All results below come from a machine-learned surrogate that estimates what the named method would give; none is a calculation or measurement. Some random noise has been added.

This section concerns a layer of Cr(110) on a substrate of N-terminated Ti3AlN(001) (antiperovskite structure) with N at 5.9 atoms per nm² sandwiched between them (remark: this method has passed no lab check, and failed one on pairs that react), whose interfacial work of separation (both surfaces relaxed, impurity retained by the one that binds it more strongly) in estimated r2SCAN+rVV10 is about 1.93 J m⁻².
For Ag(001) on CaF2(111) (fluorite structure) with Cl at 5.6 atoms per nm² trapped beneath the film (remark: not checked against measurements), the work of separation (relaxed separated slabs minus the joined interface, per unit area, with the impurity on its preferred side) expected from estimated r²SCAN is 0.10 J m⁻².
Estimated r2SCAN+rVV10 puts the separation energy per unit area (after relaxation, impurity kept on the side that minimizes the energy) for the Rh(111)/Ga2O3(010) (β-gallia structure) interface after the addition of Cr at 0.90 monolayer coverage (remark: this method failed a lab check: a work of adhesion's change between two substrates) at 3.5 J m⁻².
Entry for interstitial Na next to interstitial Na in diamond cubic Si (Fd-3m): estimated HSE binding energy Eb for neutral defects (energy released on pairing) = 0.5 eV.
Note on a Cu-for-Ge substitution paired with the Ge vacancy (Cu_Ge–V_Ge) in zincblende SiGe (F-43m, no. 216, atomically ordered alloy): binding energy (positive if they attract) (between neutral defects) with estimated HSE is 1.1 eV.
The total cluster binding energy obtained with estimated HSE for the vacancy-dopant cluster N2Zn2V in α-Ge (remark: all defects neutral) is 4.8 eV.
Method: estimated HSE; property: binding energy (positive if they attract) (between neutral defects); structure: Ag on Zr's site next to P on Hf's site in HfZrO4 (Pc, an ordered alloy); value: about 4.1 eV.
When a film of Ni(111) on BaF2(111) (fluorite structure) with 6.1 O atoms per square nanometre at the interface (remark: not checked against measurements) is treated with estimated r²SCAN, the work of separation after relaxation is 0.47 J m⁻².
For the binding energy (positive if they attract) (between neutral defects) of a complex of Bi on the Ge site and Cu in an interstitial position in zinc-blende Si0.5Ge0.5 (F-43m, no. 216, ordered alloy phase), estimated HSE yields about 0.4 eV.
When the Nb(110)/Ta-terminated TaN(0001) (tungsten carbide structure) boundary decorated with 11.4 atoms of N per square nanometre (remark: not checked against measurements) is treated with estimated r²SCAN, the work of separation is 5.1 J m⁻².
Note on an interface between Pd2Ga and Si(110) containing one F atom in an interstitial position (remark: an idealized interface): segregation energy (energy change on moving the dopant from inside the semiconductor to its most stable interface site) with estimated r²SCAN is -1.0 eV.
For a system consisting of a complex of O in an interstitial position and Bi at the C position in 3C-SiC (F-43m), the estimated HSE association energy (energy released on pairing) for neutral defects is 1.85 eV.
The short answer is that the estimated r²SCAN work of separation (relaxed, with the impurity staying on whichever surface gives the lower energy) for a film of RuAl(110) on NiGe(011) (MnP structure) with C at a coverage of 0.55 ML at the interface (remark: not checked against measurements) is 1.8 J m⁻².
[estimated r²SCAN] The interface segregation energy (referenced to the dopant inside the semiconductor, negative if the best interface site attracts it) for interstitial Mo at the Si(100) face beneath a layer of Hf3Si2 (remark: an idealized interface) is -2.3 eV.
